Neural-network predictions

P-43m Cu3VSe4(100) on P63cm GdInO3(10-10) was studied in ML-r²SCAN+rVV10 with HSE06 band edges (remark: 4f levels left out), where its valence band offset ΔEv (positive if lower in GdInO3) equals 1.41 eV.
Within ML-r²SCAN+rVV10, C4H18B12 in C2/c is found to have an enthalpy of formation of -0.04 eV per atom.
MnS4Zn3 in P-4m2, #115 was studied in ML-r2SCAN, where its static relative permittivity equals 8.5.
Within ML-r2SCAN, non-crystalline 65.8SiO2·19.5Al2O3·14.8K2O (remark: a learned potential made the glass) is found to have a zero-frequency dielectric constant of 5.66.
The (11-20) facet of Cr3Cs2O12Ti in R3m, #160 was studied in ML-r2SCAN, where its ionization potential equals 7.64 eV.
Within ML-r²SCAN+rVV10 with HSE06 band edges, interstitial Br in Ge6TeSeS2O2 in P1 (in the growth that favours it most) (remark: further charges may be stable) is found to have a formation energy with the Fermi level at midgap of 1.95 eV.
Within ML-r²SCAN+rVV10, a stack of two YAgP2S6 monolayers (remark: this method failed a lab check) is found to have a W_sep of 0.235 J m-2.
Ac2OS2 in Ibam, #72 was studied in ML-r²SCAN+rVV10, where its mh equals 1.07 m0.
Within ML-r²SCAN+rVV10, ML WS2 on a TiSe2 electrode is found to have an unrelaxed separation energy per unit area of 0.28 J m-2.
Within ML-r2SCAN, the neutral V_Ag defect in Ag7Fe4Ni5Pb7Y7 in P-62m, #189 (Ag-rich) is found to have a defect formation energy of 0.44 eV.
Within ML-r2SCAN, the (102) facet of Fe3Ni12Pt in P4/mmm, #123 is found to have an E_surf of 2.39 J m-2.
Within ML-PBEsol with spin–orbit coupling, NiAg7 in Fm-3m is found to have a resistivity ρ at 300 K of 3.50 μΩ cm.
Within ML-r²SCAN+rVV10, C16H14Ag2CuN6 in C2/c, #15 is found to have an electron band mass of 20.8 m0.
Within ML-r²SCAN+rVV10 with HSE06 band edges, the hexagonal HfB2(10-11)/tetragonal PdSe(100) interface (remark: this method failed a lab check) is found to have a Schottky barrier to the conduction band of 0.23 eV.
Within ML-HSE06, O vacancy in BeO in F-43m (remark: further charges may be stable) is found to have a (0/+) defect level above the top of the valence band of 4.24 eV.
Within ML-HSE06 with spin–orbit coupling, CdS0.4375Se0.5625/InP on Zn0.25Cd0.75Se(001) (remark: this method failed a lab check) is found to have a valence band offset ΔEv (positive if lower in InP) of -0.58 eV.
Within ML-r2SCAN, SiO2/HfO2 (amorphous, oxide dipole layer with Tc/B = 75/25) (remark: a learned potential made the glass; this method failed a lab check; the HfO2 is largely crystalline) is found to have a threshold-voltage change (ΔVTH) of -0.219 V.
The Pa_K–K_Pa double antisite in F7K3Pa in Cm, #8 (charge: 0) was studied in ML-r2SCAN, where its formation energy of a close antisite pair equals 2.15 eV.
Within ML-r²SCAN with hybrid band edges, Sn0.8Ho0.2O1.9 on a 4H-SiC substrate (remark: a learned potential made the glass; this method failed a lab check; 4f levels left out) is found to have a CBO (barrier for electrons) of -1.71 eV.
Mg3Sc5 in P4/mmm, #123 was studied in ML-r2SCAN, where its ħω_p equals 2.70 eV.
Within ML-r2SCAN, zinc-blende platinum carbide is found to have a mean linear CTE at 300 K of 4.1 ppm/°C.
amorphous Ge33Sb9Se58 was studied in ML-r²SCAN+D3 (remark: a learned potential made the glass), where its per-atom formation energy equals -0.17 eV per atom.
The (001) facet of GeHgO2 in P-4m2, #115 was studied in ML-r2SCAN, where its ionization potential equals 5.53 eV.
Within ML-r2SCAN, the (111) facet of AgCa3Ru4 in P4/mmm, #123 is found to have a work function φ of 2.98 eV.
Within ML-HSE06 with spin–orbit coupling, the In0.5Ga0.5As0.625Sb0.375/AlGaSb (25% Al) interface grown on GaAs0.3125Sb0.6875(001) (remark: this method failed a lab check) is found to have a valence band offset ΔEv (positive if lower in Al0.25Ga0.75Sb) of -0.26 eV.
Within ML-DD-RSH-CAM, the C_Se defect in InNaP2Se6 in P-31c, #163 (remark: further charges may be stable) is found to have a (-/0) defect level above the top of the valence band of 1.74 eV.
Within ML-r²SCAN+rVV10 with HSE06 band edges, the Y_K defect in KPS2Y2 in P-3m1, #164 (at the chemical potential limit most favorable to the defect) (remark: further charges may be stable) is found to have a formation energy with the Fermi level at midgap of -0.57 eV.
In2Te3Zn in P3m1, #156 was studied in ML-HSE06+D3, where its predicted energy band gap equals 0.84 eV.
La2SiN3 in C2/m was studied in ML-r2SCAN, where its G-modulus equals 61 GPa.
Within ML-r²SCAN+U+rVV10, Cl7Rb3V in P4/mbm, #127 is found to have an electron band mass of 5.8 m0.
Within ML-r2SCAN, Ba2Cs2Rb2Si3Sn3 in Amm2, #38 is found to have a mh of 1.21 m0.
BaMgMnO5Rh in P-1, #2 was studied in ML-HSE06, where its optical permittivity ε_opt equals 4.69.